Estimates for ideal, clean interfaces

* MoB<sub>2</sub>(01−12) (rhombohedral MoB<sub>2</sub> type)–Pd(111) interface: ML-predicted r2SCAN+rVV10 (remark: this method has passed no lab check, and failed one on pairs that react) interfacial work of separation 3.95 J/m2
* Ni<sub>2</sub>B(112) (CuAl2 type)–Ce(111) interface: ML-predicted r2SCAN+rVV10 (remark: this method has passed no lab check, and failed one on pairs that react) interfacial work of separation 3.83 J/m2
* A15 Cr<sub>3</sub>Si(100)/B2 TbZn(100): ML-predicted r2SCAN+rVV10 interfacial work of separation 3.57 J/m2
* tetragonal SrGa<sub>4</sub>(101)/hexagonal WS<sub>2</sub>(0001): ML-predicted r2SCAN+rVV10 (remark: this method failed a lab check: work of separation) interfacial work of separation 0.76 J/m2
* hexagonal ScB<sub>2</sub>(10-11)/tetragonal Ta<sub>2</sub>Se(001): ML-predicted r2SCAN+rVV10 interfacial work of separation 0.89 J/m2
* tetragonal Pt<sub>2</sub>Si(101)/tetragonal Zr<sub>2</sub>Si(211): ML-predicted r2SCAN+rVV10 interfacial work of separation 3.4 J/m2
* hexagonal Co(0001)/monoclinic ZnSiO<sub>3</sub>(110): ML-predicted r2SCAN+rVV10 (remark: this method failed a lab check: work of separation) interfacial work of separation 1.33 J/m2
* NaCl-type InTe(100)/rhombohedral Bi<sub>4</sub>Se<sub>3</sub>(0001): ML-predicted r2SCAN+rVV10 interfacial work of separation 0.38 J/m2